Machine-learning estimates, not calculations

tetragonal AlInP₂(100) [zincblende (110)] grown on cubic GeTe(100) was studied in ML-r2SCAN+rVV10, where its work of separation per unit area equals 0.66 J m⁻².